Surrogate-model predictions

ML-predicted r2SCAN+rVV10 run on film of cubic TiN (100) on cubic perovskite SrMnO₃ (110) (remark: this method failed a lab check: work of separation) finished: work of separation = 2.14 J/m²
ML-predicted r2SCAN+rVV10 run on P63/mmc Ti2GaC(0001) on R-3c LaCuO3(11-20) finished: work of separation = 7.5 J/m²
ML-predicted r2SCAN+rVV10 run on film of cubic LaMg₂ (100) on tetragonal CaHCl (001) (remark: this method failed a lab check: work of separation) finished: work of separation = 0.27 J/m²
ML-predicted r2SCAN+rVV10 run on film of cubic Nb₃Al₂C (100) on B1 TbTe (100) finished: work of separation = 1.74 J/m²
ML-predicted r2SCAN+rVV10 run on film of orthorhombic MoGe₂ (001) on trigonal Ta₂C (011̄1) finished: work of separation = 3.71 J/m²
ML-predicted r2SCAN+rVV10 run on film of loellingite FeAs₂ (001) on orthorhombic RuP₂ (010) finished: work of separation = 2.82 J/m²
ML-predicted r2SCAN+rVV10 run on film of orthorhombic Cu₃Ge (001) on hexagonal Mo₂GaC (0001) finished: work of separation = 4.06 J/m²
ML-predicted r2SCAN+rVV10 run on film of cubic RbF (100) on cubic SnTe (100) finished: work of separation = 0.25 J/m²
ML-predicted r2SCAN+rVV10 run on film of tetragonal K₂PdCl₄ (201) on cuprite Cu₂O (110) finished: work of separation = 0.62 J/m²
ML-predicted r2SCAN+rVV10 run on film of cubic CsCl (110) on cubic BAs (110) finished: work of separation = 0.28 J/m²
ML-predicted r2SCAN+rVV10 run on film of tetragonal FeNi (001) on orthorhombic SrSi₆N₈ (010) (remark: this method failed a lab check: work of separation) finished: work of separation = 3.05 J/m²
ML-predicted r2SCAN+rVV10 run on P63/mcm Zr5Al3C(10-11) on R-3m RbTbSe2(10-14) (remark: this method failed a lab check: work of separation) finished: work of separation = 1.32 J/m²